Estimates, from a fitted model

# ML-estimated elastic stiffness constant C33 [gigapascals]; ML-estimated melting point [kelvin]; ML-estimated Debye temperature [K]; ML-estimated bulk modulus [gigapascals]
TmAgSe2 = 84, 1425, 199, 57
hexagonal Ru0.92Cu0.08 [P6_3/mmc] = 540, 2233, 514, 293
rhombohedral AlAsO3 [R-3c] = 82, 1110, 460, 59
O7Si2Zn3 = 208, 1665, 457, 117
YZr2Pt2 = 169, 1924, 192, 128
trigonal Ga2Mg3 [P-3m1] = 77, 752, 310, 50
Cr2K3NaS8 = 31.0, 835, 217, 18.4
C2Mn11Si4 = 291, 1480, 521, 153